Estimates, from a fitted model

Columns: ML-estimated forbidden gap [electronvolts]; ML-estimated energy of formation [eV/atom]
Cd0.2Co0.8S = 1.02, -0.52
K7VAs4 = 0.77, -0.59
La2MgSn0.3Zr0.7O6 = 4.85, -3.51
ZrSiTe4 = 0.76, -0.63
Ba2InAsSe5 = 2.01, -1.28
CsTl0.81Rb0.09Cl3 = 2.55, -1.57
KF0.5I0.5 = 6.34, -2.27
Tl4Cu6Hg3Ge3S14 = 1.64, -0.38
CsSbN2 [Fm-3m] = 2.49, 0.08
TiSe1.3O0.7 = 0.34, -1.86
GaBi0.2As0.8 = 0.50, -0.31
Ni0.34Cu1.66SiO4 [Fd-3m] = 2.69, -1.87
CsLiO [P4/nmm] = 3.46, -1.59
Cd0.76Be0.04In2.1Ag0.1Te4 = 1.05, -0.42
SiB2.85Al0.15 = 1.86, -0.10
MnTe1.94S0.06 = 0.78, -0.43
Rb2La2Sb2S9 = 2.30, -1.28
SrNb2V0.8As1.2O11 = 2.73, -2.54
Nd0.95Bi0.05CuO2 = 3.08, -2.45
Fe0.5Al1.5ScP3O12 = 3.66, -2.90
Mg0.56Ga1.44Se3 = 2.76, -0.94
TcTl3O8 [P213] = 2.07, -0.98
ordered K0.25Rb0.75SbTe2 = 0.63, -0.56
K2ZnGe2Se6 = 2.17, -0.80